# Approximate values from a learned model for possibly hypothetical materials

We ran ML-r²SCAN on the (Zr_Ca + Ca_Zr) defect complex in Ca2ZrO4 (C2/m) (charge: 0) and found that its energy to exchange two nearby atoms is 0.97 eV. We ran ML-r²SCAN on Ag and B on each other's sites in AgBS2 (R3c) (charge: 0) and found that its energy to exchange two nearby atoms is 2.40 eV.